# Predictions of a model fitted to DFT for known or invented materials

According to ML-r²SCAN+U, Cs₆Rb₂MnZn₄Cu₃F₂₄ (Fm3̄m) has an effective mass of electrons of 2.2 m₀.